Surrogate-model predictions

{"formula": "α-Al2O3", "sg": "R-3c", "case": "complex of F at an interstitial site and one Sr atom in place of a host Al atom at nearest-neighbour separation", "xc": "ML-estimated HSE06", "pair binding energy at total charge -2 [eV]": 0.29}
{"formula": "monoclinic HfO2", "sg": "P21/c", "case": "interstitial Cu next to interstitial O", "xc": "ML-estimated HSE06", "binding energy (positive if they attract) (Cu_i(+1) + O_i(-2) → Cu_i–O_i(-1)) [eV]": 0.92}
{"formula": "4H-SiC", "case": "interstitial Co atom adjacent to interstitial Li", "xc": "ML-estimated HSE06", "binding energy (attraction positive) for Co_i(-1) + Li_i(+1) → Co_i–Li_i(0) [eV]": 1.24}
{"formula": "wurtzite GaN", "case": "nearest-neighbor pair of substitutional tungsten on the gallium sublattice and a Li_Ga substitution", "xc": "ML-predicted HSE06", "binding energy of the pair in charge state +1 [eV]": 2.99}